Calculated results with some random noise added

formula & space group & system & method & remark & result \\
\hline
4H-SiC & P63mc & nearest-neighbor pair of titanium replacing a silicon atom and germanium substituting for silicon & approximate HSE06 & - & neutral complex dissociation energy 0.3 eV \\
crystalline InGaZnO4, with Ga and Zn ordered in rows & - & interstitial F next to interstitial F & approximate HSE06 & F_i can rearrange into a lower defect & binding energy (positive if they attract) (F_i(-1) + F_i(-1) → F_i–F_i(-2)) 0.61 eV \\
monoclinic ZrO2 & - & O vacancy next to a vacant Zr site & approximate HSE06 & v_Zr can rearrange into a lower defect & energy gain upon v_O(+2) + v_Zr(-4) → v_O–v_Zr(-2) 2.99 eV \\
bixbyite In2O3 & Ia-3 & W substituting for In adjacent to C on the O sublattice & approximate HSE06 & a level of C_O–W_In may be missing & binding energy of the neutral pair 3.17 eV \\
TiO2 & - & Ti-site Ga with an adjacent Ti vacancy, q = -5, rutile & approximate HSE06 & The guest and the vacancy have formal charges of one sign, so they may repel, and be kept together only by the definition & migration barrier (within the (0 0 1) plane) 1.97 eV \\
orthorhombic Si2N2O & - & N on the O site beside a F_O substitution & approximate HSE06 & the host may rearrange around F_O(0) & neutral complex dissociation energy 2.93 eV \\
germanium & - & P_Ge-V_Ge complex & approximate HSE06 & - & E(-1/-2) − E_VBM 0.78 eV \\
alpha-Al2O3 & R-3c & complex of substitutional C on the O sublattice and Ga at an Al site & approximate HSE06 & C_O–Ga_Al(+6) may not be converged; C_O(+6) may not be converged & charge-conserving binding energy for C_O(+6) + Ga_Al(0) → C_O–Ga_Al(+6) -0.11 eV \\
MgO & Fm-3m & vacancy on the Mg site beside substitutional Li on the Mg sublattice & approximate HSE06 & the host may rearrange around Li_Mg–v_Mg(+1) & binding energy of the complex formed via Li_Mg(0) + v_Mg(+1) → Li_Mg–v_Mg(+1) 1.22 eV \\
wurtzite AlN & - & Zr on the Al site beside a Ti atom occupying an Al site & approximate HSE06 & - & binding energy of the neutral pair 0.94 eV \\
HfZrO4 & Pc & V_O-V_Zr complex, an ordered alloy & approximate HSE06 & v_Zr can rearrange into a lower defect & pair binding energy at total charge -2 2.94 eV \\
rutile SnO2 & P42/mnm & nearest-neighbor pair of antimony replacing a tin atom and substitutional niobium on the tin sublattice & approximate HSE06 & - & binding energy evaluated at the valence band's top -0.47 eV \\
Ir & Fm-3m & Au_Ir bound to a nearest-neighbour Ir vacancy, fcc & approximate r2SCAN & - & migration enthalpy (in all three dimensions) 2.62 eV \\
monoclinic Ga2O3 & - & V_Ga-V_O pair & approximate HSE06 & v_Ga–v_O can rearrange into a lower defect & transition level for 0/-1 relative to the VBM 1.27 eV \\
SiGe, ordered as zinc blende (the real alloy is random) & - & single C atom replacing Si as a nearest neighbour of an extra F atom between lattice sites & approximate HSE06 & C_Si–F_i(-1) can rearrange into a lower defect; C_Si(0) can rearrange into a lower defect; F_i can rearrange into a lower defect & binding energy (positive if they attract) (C_Si(0) + F_i(-1) → C_Si–F_i(-1)) 0.08 eV \\
rutile GeO2 & P42/mnm & H interstitial and one Sb atom in place of a host Ge atom on neighbouring sites & approximate HSE06 & at or just beyond a band edge in HSE06 & energy of the +2/0 transition above the valence band top 3.46 eV \\
alpha-quartz SiO2 & - & V_O defect paired with the C_O substitutional defect at nearest-neighbour distance & approximate HSE06 & the host may rearrange around C_O–v_O(+4); C_O–v_O(+4) may not be converged; C_O–v_O(+2) has rearranged away from the named sites; the host may rearrange around C_O–v_O(+2); a lower state of C_O–v_O(+2) may be missing; C_O–v_O(+2) may not be converged & transition level below conduction band (+4/+2) 7.31 eV \\
C & Fd-3m & one Be atom in place of a host C atom paired with substitutional As on the C site at nearest-neighbour distance & approximate HSE06 & - & binding energy when E_F lies at the valence band's top 2.42 eV \\
baddeleyite-type HfO2 & - & lanthanum replacing a hafnium atom beside lanthanum in place of one hafnium atom & approximate HSE06 & - & binding energy for E_F pinned at the conduction band's bottom -0.09 eV \\
hafnon, HfSiO4 & - & complex of Si at a Hf site and Ti replacing a Hf atom & approximate HSE06 & - & binding energy (positive if they attract) (Si_Hf(+1) + Ti_Hf(0) → Si_Hf–Ti_Hf(+1)) 0.32 eV \\
bixbyite Sc2O3 & - & Zr at a Sc site paired with interstitial H & approximate HSE06 & - & binding energy (positive if they attract) (Zr_Sc(+1) + H_i(-1) → Zr_Sc–H_i(0)) 0.45 eV \\
B4 ZnO & - & Ga on Zn's site next to Na on Zn's site & approximate HSE06 & a level of Na_Zn may be missing & binding energy with pair and constituents neutral 2.94 eV \\
β-Si3N4 & P63/m & C substituting for N paired with O replacing a N atom & approximate HSE06 & C_N–O_N(-1) has rearranged away from the named sites; the host may rearrange around C_N–O_N(-1) & 0/-1 ionization level above the VBM 4.25 eV \\
silicon & - & arsenic at a silicon site next to phosphorus substituting for silicon & approximate HSE06 & - & binding energy (positive if they attract) (between neutral defects) 0.4 eV \\